Surrogate-model predictions

- Cmcm DyCl3(001) on P-3m1 SrZn2As2(0001): surrogate r2SCAN+rVV10 work of separation 0.28 J/m²
- Ga (100) [Cmce] on Sb (0001) [R-3m]: surrogate r2SCAN+rVV10 work of separation 0.61 J/m²
- SrHfO3 (010) [Pnma] on TiCoSb (100) [F-43m]: surrogate r2SCAN+rVV10 work of separation 1.65 J/m²
- TiTc (110) [Pm-3m] on CuS (0001) [P63/mmc]: surrogate r2SCAN+rVV10 work of separation 4.02 J/m²
- Zr3Te (110) [I-4] on BaTiO3 (010) [Amm2]: surrogate r2SCAN+rVV10 (remark: this method failed a lab check: work of separation) work of separation 2.41 J/m²
- SrNb4O6 (001) [P4/mmm] on HfO2 (111) [Fm-3m]: surrogate r2SCAN+rVV10 (remark: this method failed a lab check: work of separation) work of separation 1.44 J/m²
- interface between TiN (001) and Pd-ended PdCoO2 (0001): surrogate r2SCAN+rVV10 (remark: this method has passed no lab check, and failed one on pairs that react) work of separation 3.11 J/m²
- Ti3InN (111) [Pm-3m] on K3Bi (0001) [P63/mmc]: surrogate r2SCAN+rVV10 (remark: this method failed a lab check: work of separation) work of separation 0.86 J/m²
- ScSe (100) [Fm-3m] on TiO (20-1) [C2/m]: surrogate r2SCAN+rVV10 work of separation 1.19 J/m²
- Ni3N (10-11) [P6322] on RhSi (111) [P213]: surrogate r2SCAN+rVV10 work of separation 4.11 J/m²
- CaO2 (001) [I4/mmm] on BaMg2Sb2 (0001) [P-3m1]: surrogate r2SCAN+rVV10 work of separation 2.29 J/m²
- Pb (111) [Fm-3m] on BaCu2Se2 (001) [Pnma]: surrogate r2SCAN+rVV10 (remark: this method failed a lab check: work of separation) work of separation 1.12 J/m²